Within ML-r2SCAN with HSE06 band edges, the N-terminated diamond (111)–Ir interface (remark: this method failed a lab check) is found to have a Schottky barrier height for electrons of 1.85 eV.
Within ML-r2SCAN with HSE06 band edges, the CdS (0001)–ScPt interface (remark: this method failed a lab check) is found to have a Schottky barrier height for electrons of -0.25 eV.
Within ML-r2SCAN with HSE06 band edges, Er5Si3 on Si(111), with segregated Cl (remark: this method failed a lab check; 4f levels left out) is found to have a Schottky barrier height for electrons of 0.31 eV.
Cu3Se2 on Si(001) was studied in ML-r2SCAN with HSE06 band edges (remark: this method failed a lab check), where its Schottky barrier height for electrons equals 0.46 eV.
the GaN (0001)–Na interface was studied in ML-r2SCAN with HSE06 band edges (remark: this method failed a lab check), where its Schottky barrier height for electrons equals 0.36 eV.
La2Ni3 on β-Ga2O3(010) was studied in ML-r2SCAN with HSE06 band edges (remark: this method failed a lab check), where its Schottky barrier height for electrons equals 0.13 eV.
the AlGaN2 (10-10)–VPd3 interface was studied in ML-r2SCAN with HSE06 band edges (remark: this method failed a lab check), where its Schottky barrier height for electrons equals 1.83 eV.
Within ML-r2SCAN with HSE06 band edges, NiGa on Si(001), with segregated Ag (remark: this method failed a lab check) is found to have a Schottky barrier height for electrons of 0.53 eV.
Within ML-r2SCAN with HSE06 band edges, WIr on InAs(110) (remark: this method failed a lab check) is found to have a Schottky barrier height for electrons of -0.50 eV.
the CdS (0001)–CaAg interface was studied in ML-r2SCAN with HSE06 band edges (remark: this method failed a lab check), where its Schottky barrier height for electrons equals -0.35 eV.
the c-BN (001)–Zr3In interface was studied in ML-r2SCAN with HSE06 band edges (remark: this method failed a lab check), where its Schottky barrier height for electrons equals 3.08 eV.
Within ML-r2SCAN with HSE06 band edges, the Ga2AsP (001)–Rh2P interface (remark: this method failed a lab check) is found to have a Schottky barrier height for electrons of 1.05 eV.
Within ML-r2SCAN with HSE06 band edges, the GaAs (110)–PdSn interface (remark: this method failed a lab check) is found to have a Schottky barrier height for electrons of 0.74 eV.
Within ML-r2SCAN with HSE06 band edges, the α-Ga2O3 (0001)–ZrNi2Si2 interface (remark: this method failed a lab check) is found to have a Schottky barrier height for electrons of 0.21 eV.
Within ML-r2SCAN with HSE06 band edges, the GaN (0001)–Cr3Ga interface (remark: this method failed a lab check) is found to have a Schottky barrier height for electrons of 0.71 eV.
Within ML-r2SCAN with HSE06 band edges, the Ge (110)–NbZn3 interface (remark: this method failed a lab check) is found to have a Schottky barrier height for electrons of 0.51 eV.